Neural-network predictions for real and hypothetical materials (not calculations)

Compound; Theory; Unrelaxed work of separation [J/m²]
single-layer WSSe (Se side down) on a Mo(110) electrode; ML-r2SCAN+rVV10; 1.3
single-layer PdS₂ on a Zn(101̄0) electrode; ML-r2SCAN+rVV10; 0.4